Estimates, from a fitted model

Columns: ML-estimated enthalpy of formation [eV/atom]; ML-estimated heat conductivity [W/(m K)]; ML-estimated hardness [gigapascals]; ML-estimated Young's modulus [GPa]; ML-estimated Debye temperature [kelvin]
NdO2 (neodymium dioxide) [Fm-3m] | -3.19 5.6 7.2 172 410
FeRh2 [Fd-3m] | -0.07 39 2.41 252 400
SmOI (samarium oxyiodide) | -2.99 2.8 2.85 56 200
SrPr3H11 | -0.62 2.7 4.44 101 410
MoO5 | -1.16 2.6 1.87 28.6 230
SrBiSiO4F | -2.79 1.5 4.80 120 380
Ga3C2Cl17 | -0.91 1.0 0.85 10.3 150
B9Ce31 | -0.22 9 1.41 56 170
Ni0.22Zn0.78O | -1.65 8 5.1 178 500
Cs2NaGaF6 | -3.11 1.4 1.95 46.6 260
SrMoCl6 | -1.70 1.2 1.34 24.1 190
NaLi2ErCl6 | -2.32 1.0 0.95 30.9 250
PrW3O4 | -1.95 5.9 10.3 210 370
Cl18InNa6Y3 | -2.23 0.9 0.79 21.4 210
Li2NbN3 | -0.86 5.6 6.5 142 530
Te12Mn | -0.08 1.1 0.81 39.7 150
Ni2Pt | -0.09 90 1.64 219 350
CoNiB2 [Pm-3m] | -0.31 14 13.7 340 690
AuSi | -0.05 34 3.88 106 230
Cd2Ir2O7 | -1.05 4.6 9.5 189 410
Co0.78Rh2.22O4 | -1.06 9 9.8 163 400
Rb2MnZnF8 | -2.83 1.3 2.80 57 300
EuCu3Pb2O8 | -1.36 2.0 5.5 130 320
DyBi2I9 | -0.75 0.35 0.72 18.2 110
Ba3Er2F12 | -4.32 2.3 1.89 77 300
AlGe | -0.05 10 4.13 96 350
Er3Fe5O12 | -2.60 5.4 11.2 192 500
Sc2Rh [Fd-3m] | -0.72 14 3.25 48.6 240
Sc2Er2Pt3Pb | -1.09 16 4.56 106 210
AlTeBr | -0.94 1.8 0.91 19.8 140
HoS0.9405Mo0.0495O0.006 | -2.18 16 5.3 129 270
ZnNi3S4 | -0.55 7.6 2.96 96 340